{"compound": "ScN", "space_group": "Fm-3m", "system": "neutral Sc vacancy, Sc-rich", "method": "ML-r²SCAN", "E_f [eV]": 9.39}
{"compound": "Mo₄Ti₁₂N₁₅", "space_group": "P4/mmm", "system": "neutral N-site vacancy (V_N), N-rich chemical potentials", "method": "ML-r²SCAN", "E_f [eV]": 0.45}
{"compound": "PdBa₂O₄", "space_group": "Cmce", "system": "neutral O-site vacancy (V_O), O-rich chemical potentials", "method": "ML-r²SCAN", "E_f [eV]": 1.36}
{"compound": "Sc2Zn15Ag3Ge2", "space_group": "I-43m", "system": "neutral Zn vacancy, Zn-rich", "method": "ML-r²SCAN", "E_f [eV]": 0.27}
{"compound": "Pt₄V₂Zr", "space_group": "I4/mmm", "system": "neutral vanadium-site vacancy (v_V), V-rich chemical potentials", "method": "ML-r²SCAN", "E_f [eV]": 2.29}
{"compound": "Sr₂₁Ge₂B₆", "space_group": "Fm-3m", "system": "neutral Ge-site vacancy (V_Ge), Ge-rich chemical potentials", "method": "ML-r²SCAN", "E_f [eV]": 2.38}
{"compound": "Ta₂SiO₇", "space_group": "P2/c", "system": "neutral O-site vacancy (V_O), O-rich chemical potentials", "method": "ML-r²SCAN", "E_f [eV]": 5.89}
{"compound": "Au₁₀SnPaMg₁₂S₂", "space_group": "P-3", "system": "neutral Mg-site vacancy (V_Mg), Mg-rich chemical potentials", "method": "ML-r²SCAN", "E_f [eV]": 1.38}
{"compound": "Sc2PtZn", "space_group": "P21/m", "system": "neutral Zn vacancy, Zn-rich", "method": "ML-r²SCAN", "E_f [eV]": 1.31}
{"compound": "Ni₃Hf₃Ca₂Li₃N₆", "space_group": "P-1", "system": "neutral N-site vacancy (V_N), N-rich chemical potentials", "method": "ML-r²SCAN", "E_f [eV]": 3.36}
{"compound": "Bi₄P₂S₃", "space_group": "P-3m1", "system": "neutral Bi-site vacancy (V_Bi), Bi-rich chemical potentials", "method": "ML-r2SCAN+rVV10", "E_f [eV]": 2.05}
{"compound": "In3AlO6", "space_group": "Ia-3", "system": "neutral O vacancy, O-rich", "method": "ML-r²SCAN", "E_f [eV]": 4.24}
{"compound": "K3ScNp2O9", "space_group": "P-3m1", "system": "neutral O vacancy, O-rich", "method": "ML-r²SCAN", "E_f [eV]": 2.95}
{"compound": "Al₅Au₂Ti", "space_group": "Pmma", "system": "neutral Au-site vacancy (V_Au), Au-rich chemical potentials", "method": "ML-r²SCAN", "E_f [eV]": 1.65}
{"compound": "NbHf₃N₄", "space_group": "I4/mmm", "system": "neutral N-site vacancy (V_N), N-rich chemical potentials", "method": "ML-r²SCAN", "E_f [eV]": 2.12}
{"compound": "Ac4Zr3O12", "space_group": "P-31m", "system": "neutral O vacancy, O-rich", "method": "ML-r²SCAN", "E_f [eV]": 6.61}
{"compound": "Li12Si2S5", "space_group": "R-3m", "system": "neutral S vacancy, S-rich", "method": "ML-r²SCAN", "E_f [eV]": 5.15}
{"compound": "Sr2YZrO6", "space_group": "P21/c", "system": "neutral O vacancy, O-rich", "method": "ML-r²SCAN", "E_f [eV]": -0.02}
{"compound": "PtRuSn", "space_group": "F-43m", "system": "neutral Ru vacancy, Ru-rich", "method": "ML-r²SCAN", "E_f [eV]": -0.13}
{"compound": "PdGeO₄", "space_group": "C2/m", "system": "neutral Pd-site vacancy (V_Pd), Pd-rich chemical potentials", "method": "ML-r²SCAN", "E_f [eV]": 6.72}
{"compound": "Zn₂Ca₃As₄", "space_group": "C2/m", "system": "neutral Ca-site vacancy (V_Ca), Ca-rich chemical potentials", "method": "ML-r2SCAN+rVV10", "E_f [eV]": 3.75}
{"compound": "Pt₁₂FeTi₃", "space_group": "P4/mmm", "system": "neutral Pt-site vacancy (V_Pt), Pt-rich chemical potentials", "method": "ML-r²SCAN", "E_f [eV]": 1.51}
{"compound": "GaIn₆Bi₄TlSe₁₈", "space_group": "Pm", "system": "neutral Se-site vacancy (V_Se), Se-rich chemical potentials", "method": "ML-HSE06+D3", "E_f [eV]": 0.75}
{"compound": "ordered HfGe₀.₅Si₀.₅O₄", "space_group": "I-4m2", "system": "neutral O-site vacancy (V_O), O-rich chemical potentials", "method": "ML-r2SCAN+rVV10", "E_f [eV]": 4.47}